Surrogate-model predictions

According to surrogate DFT (r2SCAN), Sn migration by the vacancy mechanism in SiC [P63mc] (4H, on Si's site, paired with a vacancy of Si, charge -1) has a migration barrier of 3.78 eV.
At the ML-hybrid DFT (HSE06) level, the C–N complex (C(O)–Nᵢ) in monoclinic Ga₂O₃ (remark: shallow levels aren't counted) shows a (0/-1) CTL above the VBM of 3.3 eV.